These calculated values have been blurred a little, so none is exact.

Using approximate r2SCAN (Ansatz, unrelaxed), we find that the shift of the electron barrier for P for Si in plane 3 (site 4, with 4 Si as neighbours) at a contact of amorphous Ti0.50Si0.50 on Si, sample 14 is -0.27 eV.
With approximate r2SCAN (VASP, relaxed), the shift of the electron barrier for Si-site C at the junction of amorphous Y0.33Si0.67 with Si (sample no. 2, layer 1, site no. 3, local environment: 2 Y, 3 Si) is -0.1 eV.
Q: What is the approximate r2SCAN (VASP, relaxed) shift of the electron barrier for Ga for Ge in the film (site 6, with 7 Ti, 1 Ge and 1 Si as neighbours) at a contact of amorphous Ti0.50(Si,Ge)0.50 on Si0.5Ge0.5, sample 4? A: about -0.02 eV.
The value we adopt for the approximate HSE06 with spin–orbit coupling shift of the electron barrier of a-Ti0.50(Si,Ge)0.50/Si0.5Ge0.5 contact sample 17 with interstitial S in the film (site 3, neighbors: 2 Ti, 2 Ge, 2 Si) is about 0.0 eV.
Based on approximate HSE06 with spin–orbit coupling, the shift of the electron barrier for the P-doped a-Ti0.50Si0.50/Si contact (wide-cell sample 1, dopant on Si site 1 in plane 3, with 4 Si neighbors) is estimated at -0.1 eV.
The approximate r2SCAN (VASP, relaxed) data give the shift of the electron barrier for the S-doped Si0.5Ge0.5/a-Ti0.50(Si,Ge)0.50 junction (wide sample 3, dopant on Si site 3 in plane 1, next to 2 Ti + 2 Ge + 1 Si) as -0.09 eV.
The approximate HSE06 with spin–orbit coupling data give the shift of the electron barrier for Al for Si in plane 2 (site 2, with 1 Ti and 4 Si as neighbours) at a contact of amorphous Ti0.50Si0.50 on Si, sample 7 as about 0.4 eV.
At the approximate r2SCAN (VASP, unrelaxed, spin orbit: False) level, the shift of the electron barrier for B for Si in plane 1 (site 2, with 3 Hf and 3 Si as neighbours) at a contact of amorphous Hf0.50Si0.50 on Si, sample 3 is 0.0 eV.
Within the approximate r2SCAN (VASP, relaxed) approximation, the shift of the electron barrier for sample 4 of Si0.5Ge0.5 contacted by amorphous Ti0.33(Si,Ge)0.67 with the Si atom at site 2 of plane 4 (adjacent to 3 Ge and 1 Si) replaced by Se takes the value -0.42 eV.
Turning to the B-doped a-Ti0.50Ge0.50/Ge contact (sample 3, dopant on Ge site 5 in the film, coordination 5 Ti + 3 Ge), the approximate r2SCAN (VASP, unrelaxed, k points: 4) shift of the electron barrier amounts to about 0.03 eV.
Approximate HSE06 with spin–orbit coupling | P_Si at the a-Co0.50Si0.50/Si contact (plane 2, site 1, 4 Si neighbours, sample 2) | shift of the electron barrier | -0.53 eV
As for the Sb-on-Ge defect in atomic layer 4 (site 3, next to 1 Ge and 3 Si atoms) of the Si0.5Ge0.5/amorphous Ti0.50(Si,Ge)0.50 junction, sample 2, the shift of the electron barrier with approximate r2SCAN (VASP, relaxed, force limit: 0.015, spin orbit: False) comes out at -0.5 eV.
Entry for P for Si in plane 4 (site 1, with 4 Si as neighbours) at a contact of amorphous Co0.50Si0.50 on Si, sample 2: approximate r2SCAN (VASP, relaxed) shift of the electron barrier = -0.86 eV.
If you need the shift of the electron barrier for Sb for Ge in plane 4 (site 3, with 1 Ge and 3 Si as neighbours) at a contact of amorphous Ti0.50(Si,Ge)0.50 on Si0.5Ge0.5, sample 6, approximate r2SCAN (VASP, relaxed, k points: 4, spin orbit: False) gives about -0.59 eV.
When B substituting for Ge in the amorphous layer at the Ti0.50(Si,Ge)0.50/Si0.5Ge0.5 interface (site 3, coordinated by 4 Ti and 3 Si, wide sample 3) is treated with approximate r2SCAN (VASP, relaxed, k points: 3), the shift of the electron barrier is about 0.03 eV.
